Task: estimate the ML-r²SCAN result for Tb3TaO7 (#20) (remark: without LO-TO splitting).
Answer: maximum zone-center phonon frequency (no LO-TO splitting) 885 1/cm

Q: What does ML-HSE06+D3 give for RhSbI (R3m) (remark: without LO-TO splitting)?
A: The maximum zone-center phonon frequency (no LO-TO splitting) is 237 1/cm.

Task: estimate the ML-r2SCAN+rVV10 result for Ag4TiO4 (#121) (remark: without LO-TO splitting).
Answer: maximum zone-center phonon frequency (no LO-TO splitting) 751 1/cm

Task: estimate the ML-r²SCAN result for Si4Sn2N2O7 (#2) (remark: without LO-TO splitting).
Answer: maximum zone-center phonon frequency (no LO-TO splitting) 1168 1/cm